Predictions of a model fitted to DFT for known or invented materials (not first-principles results).

Calculations on interstitial H in ordered Hg₀.₂₅Cd₀.₇₅Se (Pmn2₁, No. 31) with ML-r²SCAN+rVV10 with HSE06 band edges (remark: further charges may be stable) yield a transition level above valence band (+1/0) of 1.1 eV.
With ML-hybrid DFT (HSE06), we obtain for I substituting for Te in AgYTe₂ (P4̄2₁m, No. 113) (remark: further charges may be stable) a transition level above valence band (+1/0) of 1.5 eV.
With ML-hybrid DFT (HSE06), we obtain for a native N interstitial in In₄Sr₃Ba₃N₈ (C2/m, No. 12) (remark: further charges may be stable) a transition level above valence band (+1/0) of 1.1 eV.
With ML-r²SCAN with HSE06 band edges, we obtain for O vacancy in Pt3TiO8 (P3) (remark: further charges may be stable) a transition level above valence band (+1/0) of 0.8 eV.
Calculations on Mg substituting for Na in AuNa₂Sb (Cmcm, No. 63) with ML-hybrid DFT (HSE06) (remark: further charges may be stable) yield a transition level above valence band (+1/0) of 0.7 eV.
With ML-r²SCAN with HSE06 band edges, we obtain for a native Mg interstitial in dimagnesium diphosphate (Mg₂P₂O₇) (P2₁/c, No. 14) (remark: further charges may be stable) a transition level above valence band (+1/0) of 5.6 eV.
Calculations on a native O interstitial in ScAgO₂ (R3̄m, No. 166) with ML-r²SCAN with HSE06 band edges (remark: further charges may be stable) yield a transition level above valence band (+1/0) of 0.7 eV.
With ML-r²SCAN with HSE06 band edges, we obtain for an As vacancy in GaCa₃As₃ (Pnma, No. 62) (remark: further charges may be stable) a transition level above valence band (+1/0) of 1.0 eV.